Calculated results with some random noise added

According to approximate HSE06, the (Hf$_\text{Al}$ + V$_\text{N}$) complex in AlN has a charge-state transition level (2+/1+) referenced to the VBM of 2.36 eV. According to approximate HSE06, the (S$_\text{O}$ + F$_\text{i}$) complex in monoclinic HfO$_{2}$ (P2$_{1}$/c) (remark: S_O–F_i(+6) can rearrange into a lower defect; S_O–F_i(+6) may not be converged; S_O–F_i(+5) can rearrange into a lower defect; the host may rearrange around S_O–F_i(+5); S_O–F_i(+5) may not be converged; S_O–F_i can rearrange into a lower defect) has a charge-state transition level (6+/5+) referenced to the VBM of 0.04 eV.